Estimates, from a fitted model

For each compound: ML-estimated fundamental band gap [electron volts]; ML-estimated high-frequency dielectric constant; ML-estimated enthalpy of formation [eV/atom]; ML-estimated rigidity [GPa]; ML-estimated fusion temperature [K]
BrI2PbRb | 2.11 4.8 -1.14 7.1 710
AsClLi6S5 | 2.93 3.9 -1.21 15.8 990
KZr0.4Hf0.6SnF7 | 5.38 2.6 -3.30 17.1 820
Lu2O16Rb6Si5 | 6.23 2.6 -3.03 38.7 1600
orthorhombic CdCuPrS3 (space group Pnma) | 2.04 7.1 -1.31 29.6 1300
Sr0.8Ba0.2O | 4.92 3.6 -3.01 52 2400
K2SrGeS4 | 3.76 4.0 -1.46 14.1 1300
TbCd3As3 | 0.51 14 -0.57 30.0 1300
O3SrZn2 | 3.75 3.8 -2.23 54 1800
Pb0.16Ca0.24Mg0.3Sr0.3MoO4 | 3.68 3.8 -2.43 32.3 1400
EuS8Sb2Si2 | 1.82 6.5 -0.89 17.5 1100
Lu6Ir0.1Ru0.9O12 | 1.62 4.8 -3.31 66 2200
Cu0.05Ag0.95BiZrS4 | 1.27 10 -0.89 20.0 1200
Ba3Br2Sn | 1.00 7.5 -1.72 13.4 1300
Ba2O3 | 3.51 3.6 -2.45 29.6 1600
CaGa2Te4 | 1.01 9 -0.81 15.1 1100
PPtTe | 0.64 20 -0.47 52 1300
Al6O10Sr | 6.47 2.7 -3.48 58 2100
Ir2La2S7 | 1.11 10 -1.38 42.9 1700
Pb0.71Sr0.29Se | 1.08 13 -1.00 26.0 1300
orthorhombic Al2Ba2Se5 (space group Pbca) | 3.29 5.0 -1.72 17.0 1400
ClF2KSn | 4.01 2.9 -2.31 10.1 590
monoclinic Rb2B1.98C0.02Se7 (space group C2/c) | 2.31 4.6 -0.58 7.5 720
Cs3NaS8Sn3 | 2.84 4.2 -1.00 9.8 930